This document contains no calculations or measurements, only machine-learned estimates of what each named method would give. Some random noise has been added.

The value we adopt for the estimated r2SCAN segregation energy (minimum dopant energy over interface sites minus its energy within the semiconductor) of the a-Y0.8Ta0.2O1.7/SiGe3(001) interface with interstitial oxygen (remark: an idealized interface; a learned potential made the glass) is -1.1 eV.
The estimated r2SCAN number for the relaxed separation work of the Sb(0001)/La2O3(0001) (A-type sesquioxide type) stack with 6.7 hydrogen atoms per square nanometre between the layers (remark: not checked against measurements) is 0.07 J m-2.
Modelling the Pd-Ta pair (Pd_i–Ta_i) in α-SnO (P4/nmm, #129) with estimated HSE06, one finds that the Eb (neutral pair from neutral constituents, positive means attraction) is 1.0 eV.
The estimated r2SCAN result for the bulk-to-interface transfer energy (dopant energy at the best interface site minus that in the semiconductor) of one oxygen atom in an interstitial position at the interface of Si(110) with an overlayer of Hf2Au (relaxed from COD 1510176) (remark: an idealized interface) is about -0.6 eV.
Note that the estimated HSE06 binding energy (isolated defects minus complex) for neutral pair from neutral constituents for the Na-Sn pair (Na_Si–Sn_Si) in tetragonal zirconium(IV) silicate (I41/amd) is 0.93 eV.
In the case of the Se_Si substitutional defect at the boundary between SiGe(100) and a film of Sr5Ge3 (relaxed from COD 8101451) (remark: an idealized interface), the interface segregation energy (lowest-energy interface site minus semiconductor bulk site) from estimated r2SCAN is -1.0 eV.
If you need the bulk-to-interface segregation energy for beryllium on the Si sublattice located at the Si(100)/Au2Ga (relaxed from COD 1510410) boundary (remark: an idealized interface), estimated r2SCAN gives -1.2 eV.
The predicted relaxed work of separation (impurity left on the energetically preferred surface) for a film of In(101) on Nb-ended NbB2(0001) (aluminium diboride type) with 6.7e14 oxygen atoms per square centimetre at the interface (remark: not checked against measurements), using estimated r2SCAN, is 1.14 J m-2.
